# Predictions of a model fitted to DFT for possibly hypothetical materials (not calculations)

* (211) HfMnTa surface (Imma): ML-DFT (PBEsol) vacuum work function 4.03 eV
* (221) BCo3Y surface (Pm-3m): ML-r2SCAN+rVV10 vacuum work function 3.86 eV
* Zr3Nb2Ge3 (P63/mcm), (0001) surface: ML-DFT (PBEsol) vacuum work function 3.58 eV
* (0001) Co2Ni surface (P-3m1): ML-r2SCAN+rVV10 vacuum work function 4.93 eV